intermetallic LaNi2Ag (Cmcm) by ML-r2SCAN -> B 92 GPa
Lu4CSb2N (P2/c) by ML-r2SCAN -> optical dielectric constant (imaginary part, 633 nm) 11.7
Sn3RhAl3Ge2 (tin rhodium aluminum germanide) (P-62m) by ML-r2SCAN -> C12 68 GPa
LiSbTeO6 (P-31c) by ML-r2SCAN -> maximum phonon gap 47 cm-1
intermetallic BiNbSn (R-3m) by ML-r2SCAN -> Debye velocity 2.12 km s⁻¹
Be2GaGe2N5 (P21) by ML-r2SCAN -> E_CB2 − E_CB1 0.83 eV
Ba2Pd4InSb3 (barium palladium indium antimonide) (P-4m2) by ML-r2SCAN -> optical dielectric constant (imaginary part, 633 nm) 9.9
Pbam Y4C5(100) on Pnma LaCrO3(001) by ML-r2SCAN+rVV10 with HSE06 band edges (remark: this method failed a lab check) -> p-type Schottky barrier 2.86 eV